Task: estimate the ML-r²SCAN result for BiO(PO4) in P212121.
Answer: isotopically pure average lattice thermal conductivity at room temperature (r2SCAN, BTE) 3.5 W/(m K)

Task: estimate the ML-r²SCAN result for Ti3Ge4Li in R-3m, rhombohedral.
Answer: intraband plasma frequency 2.87 eV

Task: estimate the ML model of a dielectric-dependent hybrid + SOC result for the Sr0.5Pb0.5Zr0.25Sn0.75O3–SrxPb1−xZrO3 (x = 0.5) heterointerface, coherently strained to (001)-oriented PbHfO3 (remark: this method failed a lab check).
Answer: ΔE_v (Sr0.5Pb0.5Zr0.25Sn0.75O3 relative to Sr0.5Pb0.5ZrO3) -0.37 eV

Q: What does ML-DD-RSH-CAM give for a barium dopant on a strontium site in SrZn2As2O8 in P2_1/c, monoclinic (remark: further charges may be stable)?
A: The (1+/0) defect level above the top of the valence band is 2.12 eV.

Task: estimate the ML-r²SCAN result for AlZnMg6Ba2 in R-3m, rhombohedral.
Answer: heat of formation -0.09 eV atom⁻¹

Task: estimate the ML-r²SCAN result for Os2Si in Pnma, orthorhombic.
Answer: intraband plasma frequency 3.56 eV

Task: estimate the ML-r²SCAN result for PbSO4 in P6_422, hexagonal (remark: without LO-TO splitting).
Answer: highest optical phonon frequency at Γ 1156 cm⁻¹

Task: estimate the ML-HSE06 result for NaCoO2 in R-3m.
Answer: high-frequency relative permittivity 4.52

Task: estimate the ML-r2SCAN+U result for a (10-2)-oriented surface of Co2As2S5 in P-1, triclinic (from the bulk band edges).
Answer: VBM depth below vacuum 5.60 eV

Task: estimate the ML-HSE06 result for CsFr3C4O4F12 in P2_1/m, monoclinic.
Answer: estimated band-gap energy 7.78 eV

Q: What does ML-r2SCAN with HSE06 band edges give for a nitrogen dopant on a titanium site in NaTi2P3O12 in R-3c, rhombohedral (remark: further charges may be stable)?
A: The (0/1-) defect level above the top of the valence band is 2.52 eV.

Q: What does ML-r²SCAN give for Ni3Sn4 on top of AlGaN2(0001)?
A: The interfacial energy is 1.58 J/m2.